Within ML-HSE06 with spin–orbit coupling, the InxGa1−xAs (x = 0.1875)–InxAl1−xP (x = 0.375) heterointerface grown on GaP(001) (remark: this method failed a lab check) is found to have a hole barrier from the first layer into the second of 0.99 eV.

Within ML-HSE06 with spin–orbit coupling, the In0.4375Al0.5625As0.375Sb0.625–AlxGa1−xSb (x = 0.375) heterointerface grown on GaSb(001) (remark: this method failed a lab check) is found to have a hole barrier from the first layer into the second of -0.25 eV.

Within ML-HSE06 with spin–orbit coupling, the InxAl1−xP (x = 0.8125)–Al0.5625Ga0.4375As0.6875Sb0.3125 heterointerface grown on AlP(110) (remark: this method failed a lab check) is found to have a hole barrier from the first layer into the second of -0.71 eV.

Within ML-HSE06 with spin–orbit coupling, the In0.125Ga0.875As0.75Sb0.25–GaAs1−xPx (x = 0.375) heterointerface grown on Si0.75Ge0.25(001) (remark: this method failed a lab check) is found to have a hole barrier from the first layer into the second of 0.66 eV.

the AlAs1−xSbx (x = 0.625)–In0.5Al0.25Ga0.25As heterointerface grown on In0.4375Ga0.5625As(001) was studied in ML-HSE06 with spin–orbit coupling (remark: this method failed a lab check), where its hole barrier from the first layer into the second equals 0.32 eV.

Within ML-HSE06 with spin–orbit coupling, the InxGa1−xAs (x = 0.625)–AlxGa1−xSb (x = 0.1875) heterointerface grown on GaSb(001) (remark: this method failed a lab check) is found to have a hole barrier from the first layer into the second of -0.35 eV.

Within ML-HSE06 with spin–orbit coupling, the AlAs1−xSbx (x = 0.625)–AlxGa1−xAs (x = 0.4375) heterointerface grown on AlAs(110) (remark: this method failed a lab check) is found to have a hole barrier from the first layer into the second of 0.66 eV.

the In0.25Ga0.75As0.25Sb0.75–HgxMg1−xSe (x = 0.1875) heterointerface grown on AlAs0.0625Sb0.9375(001) was studied in ML-HSE06 with spin–orbit coupling (remark: this method failed a lab check), where its hole barrier from the first layer into the second equals 1.71 eV.

GaAs0.75Sb0.25/In0.3125Ga0.6875As0.75Sb0.25 on In0.75Ga0.25P(001) was studied in ML-HSE06 with spin–orbit coupling (remark: this method failed a lab check), where its hole barrier from the first layer into the second equals -0.12 eV.

the InAs–InxAl1−xAs (x = 0.0625) heterointerface grown on InAs(001) was studied in ML-HSE06 with spin–orbit coupling (remark: this method failed a lab check), where its hole barrier from the first layer into the second equals 0.17 eV.

the Al0.125Ga0.875As0.875P0.125–GaAs heterointerface grown on GaAs0.5P0.5(001) was studied in ML-HSE06 with spin–orbit coupling (remark: this method failed a lab check), where its hole barrier from the first layer into the second equals -0.15 eV.

Within ML-HSE06 with spin–orbit coupling, the Al0.75Ga0.25As0.25Sb0.75–AlAs heterointerface grown on In0.8125Ga0.1875P(001) (remark: this method failed a lab check) is found to have a hole barrier from the first layer into the second of 0.96 eV.

Within ML-HSE06 with spin–orbit coupling, Si0.125Ge0.875/Si0.875Ge0.125 on Ge(110) (remark: this method failed a lab check) is found to have a hole barrier from the first layer into the second of 0.41 eV.

Within ML-HSE06 with spin–orbit coupling, the Ge–Al0.3125Ga0.6875As0.5625Sb0.4375 heterointerface grown on In0.875Al0.125P(110) (remark: this method failed a lab check) is found to have a hole barrier from the first layer into the second of 0.44 eV.

Within ML-HSE06 with spin–orbit coupling, ZnO/InN on GaN(0001) (remark: this method failed a lab check) is found to have a hole barrier from the first layer into the second of -0.68 eV.

the GaAs1−xPx (x = 0.6875)–InxAl1−xP (x = 0.125) heterointerface grown on GaAs(001) was studied in ML-HSE06 with spin–orbit coupling (remark: this method failed a lab check), where its hole barrier from the first layer into the second equals 0.67 eV.

Within ML-HSE06 with spin–orbit coupling, Si0.1875Ge0.8125/Si0.25Ge0.75 on GaAs(001) (remark: this method failed a lab check) is found to have a hole barrier from the first layer into the second of 0.04 eV.

In0.25Ga0.75As/In0.25Ga0.75P on Si0.75Ge0.25(001) was studied in ML-HSE06 with spin–orbit coupling (remark: this method failed a lab check), where its hole barrier from the first layer into the second equals 0.65 eV.

Within ML-HSE06 with spin–orbit coupling, Al0.0625Ga0.9375As/GaAs0.5625P0.4375 on GaAs(001) (remark: this method failed a lab check) is found to have a hole barrier from the first layer into the second of 0.09 eV.

Within ML-HSE06 with spin–orbit coupling, the AlP–InxAl1−xAs (x = 0.625) heterointerface grown on Al0.375Ga0.625P(001) (remark: this method failed a lab check) is found to have a hole barrier from the first layer into the second of -1.28 eV.

the Si1−xGex (x = 0.90625)–Si1−xGex (x = 0.9375) heterointerface grown on GaAs(110) was studied in ML-HSE06 with spin–orbit coupling (remark: this method failed a lab check), where its hole barrier from the first layer into the second equals -0.03 eV.

the ZnSe–GaP1−xSbx (x = 0.3125) heterointerface grown on Al0.125Ga0.875P(110) was studied in ML-HSE06 with spin–orbit coupling (remark: this method failed a lab check), where its hole barrier from the first layer into the second equals -1.20 eV.

the InxAl1−xSb (x = 0.375)–InxGa1−xAs (x = 0.875) heterointerface grown on GaSb(001) was studied in ML-HSE06 with spin–orbit coupling (remark: this method failed a lab check), where its hole barrier from the first layer into the second equals 0.43 eV.

the ZnSe–GaAs1−xPx (x = 0.3125) heterointerface grown on In0.125Ga0.875As(001) was studied in ML-HSE06 with spin–orbit coupling (remark: this method failed a lab check), where its hole barrier from the first layer into the second equals -0.83 eV.

Within ML-HSE06 with spin–orbit coupling, the AlxGa1−xAs (x = 0.4375)–AlxGa1−xP (x = 0.375) heterointerface grown on InP(110) (remark: this method failed a lab check) is found to have a hole barrier from the first layer into the second of 0.22 eV.

Within ML-HSE06 with spin–orbit coupling, the Al0.375Ga0.625As0.375P0.625–In0.625Al0.3125Ga0.0625P heterointerface grown on In0.625Ga0.375P(110) (remark: this method failed a lab check) is found to have a hole barrier from the first layer into the second of 0.28 eV.

Within ML-HSE06 with spin–orbit coupling, MgS/Si on CdS(001) (remark: this method failed a lab check) is found to have a hole barrier from the first layer into the second of -2.08 eV.

Within ML-HSE06 with spin–orbit coupling, the AlxGa1−xAs (x = 0.5625)–Al0.5Ga0.5As0.75Sb0.25 heterointerface grown on InP(001) (remark: this method failed a lab check) is found to have a hole barrier from the first layer into the second of -0.21 eV.

the In0.625Al0.1875Ga0.1875P–InxGa1−xP (x = 0.5) heterointerface grown on In0.625Ga0.375P(001) was studied in ML-HSE06 with spin–orbit coupling (remark: this method failed a lab check), where its hole barrier from the first layer into the second equals -0.12 eV.

Within ML-HSE06 with spin–orbit coupling, the GaAs–In0.5Al0.5As0.75P0.25 heterointerface grown on GaAs0.75P0.25(110) (remark: this method failed a lab check) is found to have a hole barrier from the first layer into the second of 0.19 eV.

Within ML-HSE06 with spin–orbit coupling, the AlxGa1−xAs (x = 0.125)–In0.0625Al0.625Ga0.3125As heterointerface grown on GaAs(001) (remark: this method failed a lab check) is found to have a hole barrier from the first layer into the second of 0.26 eV.

Zn0.5625Cd0.4375Se/Cd0.6875Mg0.3125S on InP(110) was studied in ML-HSE06 with spin–orbit coupling (remark: this method failed a lab check), where its hole barrier from the first layer into the second equals 0.75 eV.